Estimates for ideal, clean interfaces

formula, method, ideal work of separation [J/m²]
Fm-3m SnF3(110) on Pnnm In4Te3(010), estimated r²SCAN+rVV10, 0.27